Properties predicted by machine learning for possibly hypothetical materials (not first-principles results)

In(101)/BiOI monolayer contact by ML-r²SCAN+rVV10 with HSE06 band edges (remark: this method failed a lab check) => Schottky barrier height for electrons -0.4 eV
orthorhombic indium tantalate (Cmmm) by ML-r²SCAN, quasi-harmonic to first order => mean linear thermal expansion coefficient at 300 K from r2SCAN 4 10⁻⁶/K
monoclinic Cd3Se2S (Cc), S_Cd by ML-r²SCAN+rVV10 with HSE06 band edges (remark: further charges may be stable) => E(0/−) - E_VBM 1.4 eV
amorphous Al0.62Zr0.38O1.69 by ML-r²SCAN+rVV10 (remark: a learned potential made the glass) => elastic modulus (E) 148 GPa
GaSb/In0.5Al0.5As0.0625P0.9375 heterostructure (substrate: InP(110)) by ML-HSE06 + SOC (remark: this method failed a lab check) => ΔEc (In0.5Al0.5As0.0625P0.9375 relative to GaSb) 0.0 eV
amorphous Te0.69Sb0.17Ge0.14 by ML-r²SCAN+rVV10 (remark: a learned potential made the glass) => mass per unit volume 5.7 g/cm^3
AuMo on top of a-Al2O3 by ML-r²SCAN (remark: a learned potential made the glass) => unrelaxed work of adhesion 0.9 J m-2
cubic Ni6PtSb (Fm-3m) by ML-GGA-PBEsol => shear modulus 85 GPa
Tb4PtAl12 (P1) by ML-r²SCAN => resistivity ρ at 300 K 33 μΩ-cm
BaSn0.5Ge0.5O3/KTaO3 on NdGaO3(001) by an ML model of a dielectric-dependent hybrid + SOC (remark: this method failed a lab check) => ΔEc (KTaO3 relative to BaSn0.5Ge0.5O3) 1.5 eV
monoclinic KNa3B2H2O6 (C2/c) by ML-r²SCAN (remark: without LO-TO splitting) => highest Γ-point phonon frequency 2852 1/cm
Pt (Fm-3m), dilute S solute by ML-r²SCAN => solution energy relative to the elemental solute 1.8 eV